These calculated values have been blurred a little, so none is exact.

What does approximate r2SCAN+rVV10 with HSE06 band edges give for the conduction band offset ΔE<sub>c</sub> (positive if lower in WSeTe) of HfSeS on WSeTe (remark: unreliable, as it has next to no gap)? -1.21 eV.
For a Mo<sub>x</sub>W<sub>1−x</sub>Te<sub>2</sub> (x = 0.5)/WSSe van der Waals heterostructure, the conduction band offset ΔE<sub>c</sub> (positive if lower in WSSe) expected from approximate r2SCAN+rVV10 with HSE06 band edges is about 0.05 eV.
Entry for a LaOBr/CdI<sub>2</sub> van der Waals heterostructure: approximate r2SCAN+rVV10 with HSE06 band edges conduction band offset ΔE<sub>c</sub> (positive if lower in CdI<sub>2</sub>) = about 1.1 eV.
Result for a PbI<sub>2</sub>/ZrSe<sub>3</sub> van der Waals heterostructure, approximate r2SCAN+rVV10 with HSE06 band edges level, conduction band offset ΔE<sub>c</sub> (positive if lower in ZrSe<sub>3</sub>): 0.67 eV.
For the conduction band offset ΔE<sub>c</sub> (positive if lower in MoS<sub>2</sub>) of Mo0.5W0.5S2 on MoS2, approximate r2SCAN+rVV10 with HSE06 band edges yields 0.1 eV.
